{"compound": "ScHfSbO6", "space_group": "P4_2nm", "method": "ML-r²SCAN", "estimated gap slope with log volume [eV]": -6.28}
{"compound": "LiFe2Pd3Al6", "space_group": "C2/m", "method": "ML-r²SCAN", "density [g/cm³]": 6.18}